Machine-learning estimates, not calculations

Sn(100) coating on YVO₄(100) | surrogate r2SCAN+rVV10 (remark: this method failed a lab check: a work of adhesion's change between two substrates) | ideal work of separation 0.43 J m⁻²